Surrogate-model predictions for real and hypothetical materials (not calculations).

- Y3Hf6Mg3Ga3Pd in C2: ML-r²SCAN plasma frequency 1.90 eV
- Li<sub>2</sub>PdF<sub>6</sub> in Pm, monoclinic: ML-r²SCAN estimated band gap 2.22 eV
- YAgSe2 in P-421m, (001) surface: ML-r2SCAN+rVV10 ionization energy 5.55 eV
- VSi in P2<sub>1</sub>3, cubic, neutral vacant vanadium site (Va<sub>V</sub>), V-rich: ML-r²SCAN defect formation energy 2.82 eV
- BaPd<sub>2</sub>O<sub>4</sub> in I4/mmm, tetragonal: ML-r²SCAN phonon-limited resistivity at 300 K 48 μΩ cm
- K<sub>4</sub>FeTe<sub>3</sub> in P2<sub>1</sub>3, cubic: ML-r²SCAN energy of formation -0.95 eV/atom
- InGaP (In content 18.75%)/GaAs on a (001) Al<sub>0.375</sub>Ga<sub>0.625</sub>P substrate: ML-HSE06 with spin–orbit coupling (remark: this method failed a lab check) hole barrier from the first layer into the second -0.62 eV
- tetragonal TlSe(110)/4H SiC(10-10) heterointerface: ML-r2SCAN+rVV10 with HSE06 band edges valence offset (film less substrate) 1.14 eV